compound & space group & system & theory & remark & result \\
\hline
LiInZrSe$_3$ & Cmcm, no. 63 & lithium-on-zirconium antisite ($\mathrm{Li_{Zr}}$) & ML-HSE06 & further charges may be stable & transition level above valence band (0/-1) 0.00 eV \\
PtGe$_2$/GaAs(110) contact & - & - & ML-r²SCAN & - & interface energy 0.77 J/m² \\
CoAl(110)/TaC(110) stack & - & - & ML-r2SCAN+rVV10 & this method failed a lab check & work of separation 4.06 J/m² \\
K$_5$TiO$_4$(OH) & P-1, no. 2 & - & ML-HSE06 & - & estimated band gap 4.75 eV \\
(001)-oriented Ti$_9$NbAsSe$_3$ surface & P4mm, no. 99 & - & ML-rev-vdW-DF2 & - & work function 4.20 eV \\
NaLiTiBr$_6$ & R-3, no. 148 & - & ML-r2SCAN+rVV10 & - & formation energy -1.51 eV per atom \\
MnAg & P-6m2, no. 187 & - & ML-r²SCAN & - & plasma frequency 4.90 eV \\
YTmTa$_6$O$_{18}$ & P1, no. 1 & - & ML-r²SCAN & - & electronic permittivity 4.88 \\
Na$_7$Ti$_{12}$O$_{28}$ & Pm, no. 6 & - & ML-r²SCAN & - & shear modulus 48.0 GPa \\
La$_3$Rh$_7$Au$_2$ & R-3m, no. 166 & - & ML-r²SCAN & - & shear modulus 48.0 GPa \\
PbReO$_3$F$_3$ & R3, no. 146 & - & ML-r2SCAN+rVV10 & - & bulk modulus 36.7 GPa \\
C15H14N2O2S & P-1 & - & ML-HSE06 & - & estimated band gap 3.44 eV \\